Neural-network predictions for real and hypothetical materials:

Crystal, Functional, Remark, Density [g/cm³]
Ni24Pt76 metallic glass, ML-DFT-r2SCAN, a learned potential made the glass, 15.22